# Predictions of a model fitted to DFT

formula & functional & remark & effective work function [eV] \\
\hline
NbRh/a-SiO2 & ML-r2SCAN & a learned potential made the glass; this method failed a lab check & 4.15 \\
crystalline Mo3Ti/a-HfO2 & ML-r2SCAN & a learned potential made the glass; this method failed a lab check & 3.90 \\
CaW on amorphous SiO2 & ML-r2SCAN & a learned potential made the glass; this method failed a lab check & 3.00 \\
PdZn/a-SiO2 & ML-r2SCAN & a learned potential made the glass; this method failed a lab check & 4.02 \\
Tl3Ta on amorphous HfO2 & ML-r2SCAN & a learned potential made the glass; this method failed a lab check & 3.87 \\
AgAl/a-Al2O3 & ML-r2SCAN & a learned potential made the glass; this method failed a lab check & 3.75 \\
Zn3Au/a-HfO2 & ML-r2SCAN & a learned potential made the glass; this method failed a lab check & 3.89 \\
LaPt/a-HfO2, with 4.5 interfacial O atoms per nm² & ML-r2SCAN & a learned potential made the glass; this method failed a lab check & 3.65 \\